Estimates, from a fitted model

For each compound: ML-estimated lattice constant c [Å]; ML-estimated Debye temperature [K]; ML-estimated average atomic volume [Å³]; ML-estimated polycrystalline bulk modulus [gigapascals]; ML-estimated formation enthalpy [eV/atom]
Ti0.2Mn0.145Nb0.8Se2 (P-3m1, #164) 11.08, 248, 21.0, 65, -1.0
Ni(MnGe)6 (P6/mmm, #191) 6.97, 432, 13.96, 119, -0.18
GaHg (P4/mmm, #123) 5.61, 108, 20.8, 47.2, -0.04
YPtNi (P-62m, #189) 5.80, 269, 17.17, 142, -0.78
BaCoNiAs2 (I4/mmm) 11.87, 261, 19.88, 68, -0.67
YNi2.59Ga9.41 (I4/mmm, #139) 13.07, 334, 16.20, 96, -0.41
ScMn4Co8 (I4/mmm, #139) 6.63, 435, 12.50, 152, -0.16
Eu3.97Sc0.03Br6O (P6_3mc, #186) 7.04, 171, 28.6, 33.5, -2.6
RbCdAs (P4/nmm, #129) 8.14, 195, 29.4, 28.2, -0.49
EuLi4Sb2 (R-3m, #166) 16.34, 268, 22.7, 30.1, -0.9
PrNi0.5Co1.5B2C (I4/mmm) 11.42, 490, 11.49, 175, -0.45
Ta4Se8Co (P6_3/mmc, #194) 13.34, 229, 19.81, 75, -0.9
Fe7O12 (R-3, #148) 12.03, 600, 10.02, 215, -1.6
MnFe2Sn2C6N12 (P-31m, #162) 8.54, 344, 14.16, 63, 0.08
W0.87Nb0.13O2.941 (P4/nmm, #129) 6.13, 385, 14.25, 108, -2.2
Zn0.95Au0.05 (P6_3/mmc, #194) 6.06, 301, 15.12, 84, -0.08
YbRh0.75Ni1.25Si2 (I4/mmm, #139) 9.65, 336, 15.06, 150, -0.9
GdSi2 (P6/mmm, #191) 5.81, 334, 18.56, 91, -0.61
Se2O5F2 (P-42_1c, #114) 7.01, 206, 15.17, 14.2, -0.9
LiRbTe (P4/nmm, #129) 8.01, 184, 32.2, 19.1, -1.2
HfRu0.97Co0.03P (P-62m, #189) 3.607, 310, 14.88, 212, -1.1
Tl3Ni2Br9 (P6_3/mmc, #194) 11.07, 122, 29.0, 17.7, -0.75
Si2B (P-62c, #190) 7.01, 757, 12.97, 132, -0.03
Cd0.976Sn0.024 (P63/mmc) 6.68, 198, 21.7, 46.0, -0.01